formula & symmetry & method & static dielectric constant ε_0 \\
\hline
K5NaTiTe5 & P-1 & ML-r2SCAN & 7.7 \\
BaMg4NbAl3O11 & P-1 & ML-r2SCAN+U, with HSE06's ε∞ & 12.8 \\
BiSc2VO8 & Cmmm & ML-r2SCAN & 45.1 \\
RbB4CN3 & P-6m2 & ML-r2SCAN and r2SCAN+rVV10 & 7.6 \\
Rb2GdYO4 & P-3m1 & ML-r2SCAN and HSE06 & 15.2 \\
Cs5BiO4 & C2/m & ML-r2SCAN & 10.7 \\
HgC4N2H4Br2 & Cc & ML-r2SCAN & 6.46 \\
benitoite-type KCaP3O9 & - & ML-r2SCAN & 5.29 \\
KLiTa4MoO14 & Cc & ML-r2SCAN & 46.1 \\
CdSnP14 & Pnma & ML-HSEsol & 10.8 \\
Ca2HfS4 & Pbam & ML-r2SCAN and r2SCAN+rVV10 & 28.7 \\
BaZr2AgPdF12 & P-1 & ML-r2SCAN and HSE06 & 9.4 \\
Ba2Sr3CaHg3P6 & P-1 & ML-HSEsol & 21.7 \\
Ba3CuGe4Pb2O16 & C2/c & ML-r2SCAN and HSE06 & 11.0 \\
SrBeF4 & I41/a & ML-r2SCAN & 6.7 \\
MgTe2O5 & Pbcn & ML-r2SCAN & 14.2 \\
As2P9 & C2/c & ML-r2SCAN and r2SCAN+rVV10 & 8.8 \\
NaGaS2 & C2/c & ML-r2SCAN & 10.2 \\
Sc17GaMo3O36 & P1 & ML-r2SCAN & 26.5 \\
ZnAlVO4 & C2/m & ML-r2SCAN+U and HSE06 & 10.3 \\
Ra5Ta2O12 & C2/m & ML-r2SCAN and HSE06 & 22.0 \\
Ca2MgAs2 & Cmc21 & ML-r2SCAN and r2SCAN+rVV10 & 14.5 \\
Ge3Lu4O6Ba6 & R3 & ML-r2SCAN+U and HSE06 & 26.9 \\
Ac6MoO12 & R-3 & ML-r2SCAN & 29.4 \\